1. Sb2Ti6Ge2O(PO4)12 (space group R-3, #148): ML-r2SCAN shifted to the HSE06 gap linear absorption coefficient (direct transitions, 589 nm) 0.0 per μm